Machine-learning estimates, not calculations

formula	functional	remark	W$_{sep}$ [J/m^2]
fcc Co (100)/SrHfO$_3$ (010) interface	ML-r2SCAN+rVV10	this method failed a lab check: work of separation	1.39
Ni (001)/4H-type SiC (11$\bar{2}$0) stack	ML-r2SCAN+rVV10	this method failed its lab check	3.84
Co$_2$MnSi (111)/Zn (0001) interface	ML-r2SCAN+rVV10	-	3.18
P6/mmm NbAu2(10-11) on I-42d AgAlSe2(110)	ML-r2SCAN+rVV10	this method failed a lab check: work of separation	1.52
Nd$_2$O$_3$ (0001)/hexagonal Si$_3$N$_4$ (0001) interface	ML-r2SCAN+rVV10	-	2.96
Fe$_3$C (110)/NbB$_2$ (10$\bar{1}$1) interface	ML-r2SCAN+rVV10	-	3.46
Co$_2$MnGe (111)/SrGeTeO$_6$ (11$\bar{2}$0) interface	ML-r2SCAN+rVV10	this method failed a lab check: work of separation	2.4
β-W (100)/MgTi$_2$O$_5$ (110) interface	ML-r2SCAN+rVV10	this method failed a lab check: work of separation	2.17